{"formula": "junction between GaN and In0.25Al0.5Ga0.25N on GaN(10−10)", "xc": "ML-HSE06+SOC", "remark": "this method failed a lab check", "electron barrier from the first layer into the second [eV]": -0.15}